Estimates from a network trained on simulations for real and hypothetical materials.

| compound | space group | case | functional | remark | result |
|---|---|---|---|---|---|
| monoclinic hafnium triselenide (001)/orthorhombic germanium selenide (100) heterojunction | - | - | ML-r2SCAN+rVV10 with HSE06 band edges | - | valence band offset of HfSe3 with respect to GeSe -0.59 eV |
| Ca1 Cu1 P1 | P63/mmc, no. 194 | H_i center | ML-hybrid DFT (HSE06) | further charges may be stable | acceptor ionization energy (0/-1) 0.00 eV |
| gallium nitride (10-10) with an erbium bismuthide overlayer | - | - | ML-DFT (r2SCAN) | - | interfacial energy γ 0.26 J/m^2 |
| Ag1 Ba7 P1 Sb4 | P-1, no. 2 | (20-1) slab, from the bulk band edges | ML-hybrid DFT (HSE06) | - | ionization potential 3.15 eV |